Learned estimates of DFT results for possibly hypothetical materials

When a gallium atom occupying a tellurium lattice site (Ga_Te) in MgCdTe₂ [No. 160] (at the allowed chemical potentials that minimize its formation energy) is calculated with ML-r2SCAN+rVV10 with HSE06 band edges (remark: further charges may be stable), the defect formation energy at mid-gap is 2.56 eV.
We ran ML-r2SCAN on AgPd₃Te₂ [No. 72] and found that its bulk modulus B0 is 96 GPa.
We ran ML-r2SCAN on a Bi₆RuO₁₂(101̄0) slab [No. 148] and found that its surface formation energy is 0.30 J/m2.
When amorphous In62W18Ga12Ta8 oxide is calculated with ML-r2SCAN+rVV10 (remark: a learned potential made the glass), the density ρ is 6.87 g/cm^3.